Neural-network predictions

ML-r²SCAN+rVV10 run on MgZnSe2 (R3m) finished: hole effective mass = 0.94 m_0
ML-r2SCAN meta-GGA run on glassy Ge-Te-Sn-Se (18 at.% Te, 8 at.% Sn and 7 at.% Se, balance Ge) (remark: a learned potential made the glass) finished: ε_s = 29.1
ML-r²SCAN+rVV10 run on TlSe (211)/monoclinic B2O3 (100) interface (remark: this method failed a lab check) finished: work of separation = 0.26 J/m^2
ML-r2SCAN meta-GGA run on PtHf/a-ZrO2 interface (remark: a learned potential made the glass; this method failed a lab check) finished: effective metal work function = 3.78 eV
ML-r²SCAN+rVV10 run on glassy (Hf0.73Si0.27)O2 (remark: a learned potential made the glass) finished: energy of formation ΔE_f = -3.50 eV atom⁻¹
ML-r2SCAN meta-GGA run on CdMn3Ba2Te6 (P3m1, no. 156) finished: conduction-band effective mass = 0.76 m_0
ML-r2SCAN meta-GGA run on glassy Al28.6Ta11.1O39.2N21.1 (remark: a learned potential made the glass) finished: ε_s = 13.0
ML-r²SCAN+rVV10 with HSE06 band edges run on InS (100)/CaS (100) interface finished: valence band offset of InS with respect to CaS = -1.26 eV